At the ML model of a learned potential level, Al–Si–Sr–O–N glass (21.6 at.% Al, 14.2 at.% Si, 3.5 at.% Sr, 53.4 at.% O and 7.3 at.% N) shows a density of 2.90 g/cm^3.